1. V10Si6W9C6N (space group C2): ML-r²SCAN elastic modulus c12 176 GPa
2. NiSc6Se2 (space group P-62m): ML-r²SCAN ρ·λ 22.4 ×10⁻¹⁶ Ω m²
3. Br5Eu6Li9Sr (space group I-4m2): ML-r2SCAN+rVV10 maximum local moment m_max 7.0 μB
4. As4Fe3SiU2 (space group P-4m2): ML-r²SCAN energy of formation including the spin-orbit interaction -0.47 eV per atom
5. CoO19Ta7 (space group P-6c2): ML-r²SCAN spacing of the two lowest conduction bands in the spin channel of the CBM 0.00 eV
6. CrHf6Sb2 (space group P-62m): ML-r²SCAN N(E_F) 0.573 per eV per atom
7. BaNi2Ta (space group R3m): ML-r²SCAN volume-normalized absorption cross section of a small nanosphere in water (700–1350 nm) 4.98 μm²/μm³
8. Sr2DyNbO6 (space group P-4m2): ML-r2SCAN shifted to the HSE06 gap birefringence (λ = 589 nm) 0.0115
9. Cu2GeHfTe4 (space group I-42m): ML-r²SCAN cell volume per atom 29.5 Å³ per atom
10. Sr2MgI6 (space group P-31m): ML-r2SCAN+rVV10 shifted to the HSE06 gap birefringence Δn at long wavelengths 0.027
11. Ba3InO9Te2 (space group P-3m1): ML-r²SCAN wavelength of the reflectance dip 501 nm
12. AgBeSi (space group P-62m): ML-r²SCAN total magnetic moment per atom 0.000 μ_B/atom